compound & functional & remark & electron barrier [eV] \\
\hline
YGa on c-BN(001) & ML-r2SCAN with HSE06 band edges & this method failed a lab check & 3.18 \\
ZrMo2 on ZnO(000-1) & ML-r2SCAN with HSE06 band edges & this method failed a lab check & 0.14 \\
Ta2C on ZnS(001) & ML-r2SCAN with HSE06 band edges & this method failed a lab check & 0.95 \\
SrSi on c-BN(001) & ML-r2SCAN with HSE06 band edges & this method failed a lab check & 2.77 \\
LaZn5 on AlGaN2(0001) & ML-r2SCAN with HSE06 band edges & this method failed a lab check & 1.28 \\
Cu2Sb on Ge(110) & ML-r2SCAN with HSE06 band edges & this method failed a lab check & 0.59 \\
CrP2 on SiGe(100) & ML-r2SCAN with HSE06 band edges & this method failed a lab check & 0.69 \\
Ni2B on ZnO(10-10) & ML-r2SCAN with HSE06 band edges & this method failed a lab check & -0.06 \\